This document contains no calculations or measurements, only machine-learned estimates of what each named method would give. Some random noise has been added.

With the ML-HSE06 functional, the attachment energy (one extra neutral interstitial joining a neutral cluster, positive if bound) for silicon containing one Zn atom in an interstitial position attached to the Sb4V cluster works out to 2.7 eV.
We consider the defect in germanium made by adding the Cr interstitial to a dopant-vacancy complex of composition Mg4V, for which the ML-HSE06 incremental binding energy (separate cluster and interstitial minus the combined complex, all neutral) is 2.6 eV.
Note that the ML-r2SCAN interfacial work of separation for the Sr(001)/rock salt-type TiC(001) stack with an amount of O equivalent to 1.33 ML between the layers (remark: not checked against measurements) is 0.19 J/m2.
The ML-HSE06 result for the pair binding energy (energy of the isolated neutral defects minus that of the neutral pair) of a defect pair in silicon with substitutional C next to Sc at an interstitial site is 0.6 eV.
Applied to the S_i defect held at a complex of one vacancy and one N on adjoining lattice sites in germanium, ML-HSE06 gives the incremental binding energy (separate cluster and interstitial minus the combined complex, all neutral) as 3.3 eV.
With the ML-HSE06 functional, the pairing energy (isolated neutral defects minus neutral pair, positive if bound) for the first-neighbour pair formed by O at an interstitial site and substitutional W on the Ge site in germanium works out to about 1.5 eV.
Our ML-r2SCAN estimate of the segregation energy per dopant atom for Ga on a host lattice site at the junction of ScPd3 and Si(001) (remark: an idealized interface) is -0.5 eV.
Method: ML-r2SCAN+rVV10; property: relaxed work of separation (impurity left on the energetically preferred surface); structure: a film of Ti(0001) on VSi-ended A15-type V3Si(001) with 3.7e14 F atoms per square centimetre at the interface (remark: this method has passed no lab check, and failed one on pairs that react); value: 3.0 J/m2.
